Formula; Space group; System; Functional; Remark; Transition level above valence band (0/-1) [eV]
AgCd₂InS₄; I4̄2m; substitutional manganese impurity at the indium site (Mn_In); ML-r2SCAN+rVV10 with HSE06 band edges; further charges may be stable; 0.83